Estimates, from a fitted model

Columns: ML-estimated band gap [eV]; ML-estimated room-temperature thermal conductivity [W m⁻¹ K⁻¹]; ML-estimated atomic volume [Å³]; ML-estimated Debye temperature [K]
H4InC6S2 is 2.5 2.31 13.62 206
Sc0.04In1.96Pb2O5 is 3.0 2.06 15.30 261
AgK2NbSe4 is 2.2 0.79 30.4 150
Ba4.95Ca0.05Gd8Zn4O21 is 4.7 1.67 14.66 363
F6GdIn is 7.1 3.02 15.67 273
AlBa2Se5Y [Cmc21] is 2.6 0.76 28.9 225
BiErFe2O6 is 1.8 2.65 11.92 396
Cr5RbSe8 is 0.74 1.65 21.3 253
Cs2Cu3DyS4 is 2.2 0.75 23.4 237
Pb0.87Sn0.13Se0.9Te0.1 is 0.12 0.90 29.1 178
CdIn8Te12.48Rh0.52 is 0.9 0.89 34.2 162
CeS0.75O1.25 is 2.4 4.05 17.36 364
Al2As4Ca9In2Sb6 is 0.8 0.99 27.5 250
RbLa0.98Pr0.02S2 is 3.8 1.97 30.5 247
Ce2EuKO10Te2 is 2.7 2.24 14.78 361
AgFeO6Zr2 is 2.1 2.83 12.18 435
Si0.8Sn0.2O2 is 6.0 5.2 12.83 562
CoHMg2N2 [Pbca] is 2.0 5.1 10.95 514
AgCr5Se8 is 0.74 1.69 20.6 234
BiOCl0.79F0.21 [P4/nmm] is 3.4 0.98 17.76 209
Nb2PdS6 is 0.8 13.0 18.96 269
Al6Ir0.9Si0.1O12 is 2.4 8.7 9.47 732
Sr0.96Ti0.95Cu0.04O3 is 3.1 8.6 11.83 515
Zn0.45Hg0.55Se is 0.73 1.04 25.7 184